nickel manganese telluride (NiMn4Te8) in No. 216 / ML-r²SCAN / bulk modulus: 39.7 GPa
SrCa3Ti3VN8 in No. 11 / ML-r²SCAN / estimated band gap: 0.00 eV